Surrogate-model predictions for real and hypothetical materials (not first-principles results):

Calculations on the (10-1) surface of BaMn2As2 (P21/m) (from the bulk band edges) with ML-DFT-r2SCAN yield an ionisation energy of 3.5 eV. Calculations on the amorphous Al2O3–Mo3Si interface with ML-DFT-r2SCAN (remark: a learned potential made the glass; this method failed a lab check) yield an effective gate work function φm,eff of 4.0 eV. Calculations on amorphous Ge42P10Al25Se23 with ML-DFT-r2SCAN (remark: a learned potential made the glass) yield a static dielectric constant of 16. Calculations on AlRhTi4 (I4/mcm, #140) with ML-DFT-r2SCAN yield a shear elastic modulus of 43 GPa. Calculations on the ZrSiSe/ML PbI2 junction with ML-r2SCAN+rVV10 yield an unrelaxed work of separation W_sep of 0.2 J/m². With ML-DFT-PBEsol, we obtain for Mg3InGa3SiO11 (R3m, #160) an estimated band-gap energy of 2.4 eV. Calculations on the (100) face of Sr2Bi3 (Immm, #71) with ML-r2SCAN+rVV10 yield a surface energy per unit area of 0.6 J/m². With ML-DFT-HSE06, we obtain for CaLaVO5 (P-3, #147) an estimated band-gap energy of 4.3 eV. With ML-r2SCAN with HSE06's shift, we obtain for amorphous W93Al7 oxynitride with 58% N (remark: a learned potential made the glass; this method failed a lab check) an estimated Tauc gap energy ET of 2.8 eV. With ML-r2SCAN+rVV10, we obtain for the Cd (10-10)/ML BiOI junction an unrelaxed work of separation W_sep of 0.3 J/m². With ML-DFT-r2SCAN, we obtain for BaSrF4 (P4/mmm, #123) (remark: without LO-TO splitting) a highest Γ-point phonon frequency of 321 cm-1. With ML-DFT-r2SCAN, we obtain for the (211) face of Zn5Al (P4/mmm, #123) a surface energy per unit area of 0.7 J/m². With ML-r2SCAN+U, we obtain for HgCrBr3 (R-3, #148) a hole mass of 1.0 m0. With ML-r2SCAN+rVV10, we obtain for Te0.47Ge0.39Se0.14 glass (remark: a learned potential made the glass) a formation energy per atom of 0.0 eV/atom. Calculations on a solid solution of tellurium in nickel at a temperature of 700 K with ML-DFT-r2SCAN yield a Gibbs free energy of grain boundary segregation of -0.9 eV. Calculations on amorphous Te79Ta21 oxynitride with 23% N with ML-DFT-r2SCAN (remark: a learned potential made the glass) yield an estimated E_gap (incl. tail states) of 2.0 eV.